Machine-learning estimates for materials that may not exist (not calculations).

CaBi2SiO6 (space group P4mm); ML-r²SCAN; hole mass 1.13 mₑ
Ca₃HgBr₈ (space group #166); ML-r2SCAN+rVV10; hole mass 1.77 mₑ
Mn(SO₄)₂ (space group #12); ML-r2SCAN+U+rVV10; hole mass 8.3 mₑ
Cs3Sc2Br9 (space group P63/mmc); ML-r2SCAN+rVV10; hole mass 1.90 mₑ
LiCoMn₃O₈ (space group #198); ML-r2SCAN+U; hole mass 11.3 mₑ
Cs2(SH)Cl (space group P4/nmm); ML-r2SCAN+rVV10; hole mass 5.9 mₑ
Cs₂OICl₃ (space group #38); ML-r2SCAN+rVV10; hole mass 5.2 mₑ
YHICl (space group #160); ML-r2SCAN+rVV10; hole mass 1.15 mₑ